Predictions of a model fitted to DFT for known or invented materials (not first-principles results):

We ran ML-r2SCAN+rVV10 on 1L MoSSe (S side down)/TiTe₂ and found that its W_ad (unrelaxed) is 0.3 J/m^2. When monolayer GeS on Ru(10-10) is calculated with ML-r2SCAN+rVV10, the W_ad (unrelaxed) is 3.8 J/m^2. When monolayer HfSe2 on Ru(10-10) is calculated with ML-r2SCAN+rVV10, the W_ad (unrelaxed) is 1.5 J/m^2. We ran ML-r2SCAN+rVV10 on 1L PtS₂/NiAl (110) and found that its W_ad (unrelaxed) is 1.4 J/m^2.